Estimates, from a fitted model

Columns: ML-estimated thermal conductivity [W/(cm K)]; ML-estimated volume per atom V₀ [Å³]; ML-estimated highest phonon frequency [cm⁻¹]
Mg2HfBi2 (space group P-3m1, No. 164) 0.020 25.8 261
K2Y2Mg3Co6Te16 0.009 26.7 271
ZnH6S3Br2 0.011 17.65 2618
YbO2Bi2 0.08 20.9 436
Na5InSnTe6 0.0057 32.7 217
HfNi2S4 0.024 16.89 386
W0.85Ni0.15C1.007 0.20 10.10 777
CuCo0.2Sn1.8S4 (space group Fd-3m, No. 227) 0.013 20.6 352
ErSn2La10 0.036 34.5 135
Gd2.97Pb0.03Fe5O12 0.044 12.11 729
Zr0.96Hf0.04Cl4 0.013 27.9 403
AlGeS3 0.029 20.5 490
LaSbS2Si 0.012 25.6 533
Cu0.55Ag0.32Pd0.08AsTe2 0.008 25.6 199
Zr0.8Y0.2O1.926 0.021 12.03 769
Cu2O3 0.13 10.03 640
Zr0.8Ti0.2CoSb 0.12 18.27 270
CuCo0.71Sn1.29S4 0.013 19.13 362
Cd2Si 0.074 21.9 208
ScCoSb 0.046 18.05 268
Na4Y2Lu2PbF18 0.018 13.15 462
CdNiAs2 0.16 18.39 252
PtBr2 (space group C2/c, No. 15) 0.036 27.1 252
SmSbPd 0.020 23.4 168
LiGaPb3O8 0.025 12.81 701
RbNdGe2O6 0.020 15.46 876
ZnRu2S4 0.058 16.98 404
Lu2Fe0.6Sr0.4S4 0.013 21.7 367
Cs3Bi2H6Cl3 0.008 25.7 1826
Zr5Tl3 0.042 22.6 219
CsNd4TbRe2O12 0.015 14.57 762
SiAgSnF9 0.011 14.07 815